Estimates for ideal, clean interfaces

surrogate r2SCAN+rVV10 run on orthorhombic Co2Si(001)/tetragonal Sr4P2O(001) interface (remark: this method failed a lab check: work of separation) finished: ideal work of separation = 1.7 J/m²
surrogate r2SCAN+rVV10 run on F-43m BN(110) on C2/c NdNbO4(010) finished: ideal work of separation = 1.5 J/m²
surrogate r2SCAN+rVV10 run on Cr(110) on an YTaO4(−111) (M′-fergusonite type) substrate (remark: this method failed a lab check: a work of adhesion's change between two substrates) finished: ideal work of separation = 1.7 J/m²
surrogate r2SCAN+rVV10 run on rock-salt KH(100)/rhombohedral Sr3P2O8(0001) interface finished: ideal work of separation = 0.5 J/m²
surrogate r2SCAN+rVV10 run on rock-salt TbTe(100)/tetragonal YB4(001) interface finished: ideal work of separation = 1.9 J/m²
surrogate r2SCAN+rVV10 run on tetragonal TaP(001)/orthorhombic ZrPtGe(001) interface finished: ideal work of separation = 4.4 J/m²
surrogate r2SCAN+rVV10 run on fcc Au(111)/fcc Pd(111) interface finished: ideal work of separation = 2.9 J/m²
surrogate r2SCAN+rVV10 run on Na(110) on a PdCoO2(01−12) (delafossite type) substrate (remark: this method has passed no lab check, and failed one on pairs that react) finished: ideal work of separation = 1.4 J/m²
surrogate r2SCAN+rVV10 run on tetragonal Hf5Te4(110)/cubic FeSi(110) interface (remark: this method failed a lab check: work of separation) finished: ideal work of separation = 1.8 J/m²
surrogate r2SCAN+rVV10 run on tetragonal TiH2(101)/bcc Ta(110) interface finished: ideal work of separation = 3.9 J/m²
surrogate r2SCAN+rVV10 run on P-6m2 MoP(0001) on Pm-3m Rb3AuO(100) (remark: this method failed a lab check: work of separation) finished: ideal work of separation = 0.9 J/m²
surrogate r2SCAN+rVV10 run on Fm-3m Au(111) on F-43m CdSe(111)A (remark: this method failed a lab check: work of separation) finished: ideal work of separation = 1.1 J/m²